Surrogate-model predictions (not simulated directly).

Task: estimate the ML-r2SCAN+rVV10 with HSE06 band edges result for tetragonal ditantalum boride (001)/perovskite calcium stannate (010) (remark: this method failed a lab check).
Answer: electron barrier height 0.5 eV

Q: What does ML-DFT-r2SCAN give for Sn4CaTe5 [Pc]?
A: The shear elastic modulus is 19 GPa.

Task: estimate the ML-r2SCAN+rVV10 with HSE06 band edges result for the arsenic(0001)/1L-WS2 junction (remark: this method failed a lab check).
Answer: electron barrier height 0.5 eV

Task: estimate the ML-HSE06 with spin–orbit coupling result for the SiGe (Ge content 46.875%)–SiGe (Ge content 15.625%) heterointerface grown on GaAs(001) (remark: this method failed a lab check).
Answer: valence band step from the second layer to the first layer 0.2 eV